Properties predicted by machine learning for materials that may not exist (not calculations):

ML-HSE06 run on Cs2MgZr2Se6 (space group C2/m) finished: predicted band gap = 1.92 eV
ML-r2SCAN run on LaZnGa₄ (space group Cmcm) finished: ħω_p = 4.80 eV
ML-r2SCAN+rVV10 with HSE06 band edges run on Au(111) on Nb2O5(100) (B-type pentoxide structure) finished: electron Schottky barrier = 0.48 eV
ML-r2SCAN+rVV10 run on ZnBe₄S₅ (space group Amm2) finished: predicted band gap = 3.25 eV
ML-r2SCAN with HSE06 band edges run on PdCu3 on CdTe(001) (remark: this method failed a lab check) finished: electron Schottky barrier = 0.37 eV
ML-r2SCAN run on Li₂MgZr₂N₄ (space group P3m1), neutral V_N center, N-rich regime finished: ΔE_f = 3.75 eV
ML-r2SCAN+U+rVV10 run on Th₂Pa₂O₉(11-20) slab (space group P-3m1) finished: surface formation energy = 1.29 J m-2
ML-r2SCAN with HSE06's shift run on glassy hafnium silicon zirconium aluminum oxide (Hf₀.₇₂Si₀.₁₇Zr₀.₀₈Al₀.₀₃O₁.₉₈₅) (remark: a learned potential made the glass; this method failed a lab check) finished: predicted Tauc gap = 5.55 eV